Approximate values: calculated results with some random noise added.

Here the energy to transfer the dopant from the Si$_{0.5}$Ge$_{0.5}$ interior to the interface for P_Ge or P_Si at the Si$_{0.5}$Ge$_{0.5}$/Ge(001) heterointerface (0.78×10¹⁴ cm⁻²) (remark: the alloy is an ordered stand-in) is given by approximate DFT-r2SCAN as 0.10 eV.
The approximate DFT-r2SCAN number for the ΔE$_{seg}$ (bulk Ge → interface) of the F interstitial at the interface between Ge and the Si(001) substrate (0.84×10¹⁴ cm⁻²) is about 0.02 eV.
If approximate DFT-r2SCAN is used for Ni with Na in solid solution (700 K), the resulting free energy of grain boundary segregation is -0.6 eV.
In the approximate DFT-HSE06 description of chlorine diffusing interstitially in zircon-type ZrSiO$_4$ (I4$_1$/amd, No. 141, singly positive), the migration energy along [0 0 1] is 0.2 eV.
